| crystal | space group | system | functional | remark | result |
|---|---|---|---|---|---|
| melt-quenched amorphous Si0.88Sr0.12OxNy (N/(N+O) = 0.18) | - | - | ML-r²SCAN+rVV10 | a learned potential made the glass | volumetric mass density 2.71 g/cm^3 |
| BaZnSi3 | I4mm | (112) surface | ML-r2SCAN | - | surface energy per unit area 0.61 J/m² |
| ZnSe0.6875Te0.3125/Hg0.125Zn0.875Se, pseudomorphic on GaAs(001) | - | - | ML-HSE06 with spin–orbit coupling | this method failed a lab check | E_c(Hg0.125Zn0.875Se) - E_c(ZnSe0.6875Te0.3125) -0.43 eV |
| Al3Sb2P | Imm2 | - | ML-HSE06+D3 | - | predicted electronic band gap 1.48 eV |
| CoGa(110) on top of Pd2Si(10-10) | - | - | ML-r²SCAN+rVV10 | this method failed a lab check | work of separation 3.12 J/m² |
| Nb3 O12 V2 | Pbcn, No. 60 | - | ML-r2SCAN | - | bulk modulus 66 GPa |
| film of AlSb(110) on Dy2O2Te(103) | - | - | ML-r²SCAN+rVV10 with HSE06 band edges | 4f levels left out | E_v(AlSb) - E_v(Dy2O2Te) 0.89 eV |
| ZnGe3Te8Pb4 | Fd-3m | - | ML-r2SCAN | - | average lattice thermal conductivity κ_L at 300 K without isotope scattering (Boltzmann transport equation, r2SCAN) 0.58 W m⁻¹ K⁻¹ |
| ordered Ca2Ge0.5Sn0.5Te | C2/m, No. 12 | - | ML-r2SCAN | - | bulk modulus 37.9 GPa |
| (10-13)-oriented Cu1 Ga1 La1 surface | P63/mmc, No. 194 | - | ML-r2SCAN | - | WF 3.02 eV |
| Pm-3m NbO(100) on Fd-3m Si(100) | - | - | ML-r²SCAN+rVV10 | this method failed a lab check | work of separation 3.30 J/m² |
| Cd1 Ga1 Sb3 | Pna21, No. 33 | Sb-on-Cd antisite | ML-HSE06 | further charges may be stable | (+/0) thermodynamic transition level above the valence band edge 0.68 eV |
| GaAs0.1875Sb0.8125/GaAs0.875Sb0.125, pseudomorphic on Si0.25Ge0.75(001) | - | - | ML-HSE06 with spin–orbit coupling | this method failed a lab check | E_c(GaAs0.875Sb0.125) - E_c(GaAs0.1875Sb0.8125) -0.24 eV |
| ordered CuInSe0.5S1.5 | C2, No. 5 | Sn on the Cu site | ML-HSE06 | further charges may be stable | (+/0) thermodynamic transition level above the valence band edge 1.10 eV |
| Hf(0001) bonded to Ta3N5(011) | - | - | ML-r²SCAN+rVV10 with HSE06 band edges | - | n-SBH 0.13 eV |
| Mg1 O4 Tc1 Zn1 | Imma, No. 74 | - | ML-r²SCAN+U | - | hole effective mass m_h* 3.07 m0 |
| S3 Ta2 | P21/m, No. 11 | - | ML-r²SCAN+rVV10, from the Fermi surface | - | mean plasma energy ħω_p 2.35 eV |
| Ga1 Nd3 Ni1 S7 | P63, No. 173 | temperature: 300 | ML-r2SCAN | - | average lattice thermal conductivity κ_L at 300 K without isotope scattering (Boltzmann transport equation, r2SCAN) 1.76 W m⁻¹ K⁻¹ |
| Ba2TeSb | R-3m | (10-14) surface | ML-r2SCAN | - | surface energy per unit area 0.29 J/m² |
| N6 Si1 W3 | P63/mcm, No. 193 | - | ML-r2SCAN | - | heat of formation -0.50 eV/atom |
| C14H8SnF4N4O4 | P-1, No. 2 | - | ML-r²SCAN+rVV10 | - | hole effective mass m_h* 8.7 m0 |
| B in Ru at 450 K | - | - | ML-r2SCAN | - | Gibbs energy of GB segregation -1.70 eV |
| Ca(111) on TaN(001) (rock salt structure) | - | - | ML-r²SCAN+rVV10 | this method failed a lab check | work of separation 1.69 J/m² |
| amorphous Al64La19Ga13Ti4 oxide | - | - | ML-HSE06 | a learned potential made the glass | predicted band gap (tail states included) 4.96 eV |
| Ga4 Sr1 Ti2 | I4/mmm, No. 139 | - | ML-r2SCAN | - | heat of formation -0.43 eV/atom |
| Ga4 Se7 Sr1 | Pc, No. 7 | - | ML-r²SCAN and r²SCAN+rVV10 | - | total (electronic + ionic) dielectric constant 13.2 |
| melt-quenched amorphous Mg0.44Si0.28Y0.28OxNy (N/(N+O) = 0.37) | - | - | ML-r2SCAN | a learned potential made the glass | form. energy -2.42 eV/atom |
| PdAgBi6 | P4/mmm | - | ML-r2SCAN | - | heat of formation 0.04 eV/atom |
| VB on BP(110) | - | - | ML-r²SCAN with HSE06 band edges | this method failed a lab check | n-SBH 1.31 eV |
| (102)-oriented B1 Th4 Zn1 surface | P4/mcc, No. 124 | - | ML-r2SCAN | - | WF 3.23 eV |
| Si0.28125Ge0.71875/GaAs0.9375Sb0.0625, pseudomorphic on Ge(110) | - | - | ML-HSE06 with spin–orbit coupling | this method failed a lab check | E_v(Si0.28125Ge0.71875) - E_v(GaAs0.9375Sb0.0625) 0.28 eV |
| (010)-oriented Ge1 O6 Sb2 surface | P2, No. 3 | - | ML-r2SCAN | - | ionisation energy 6.87 eV |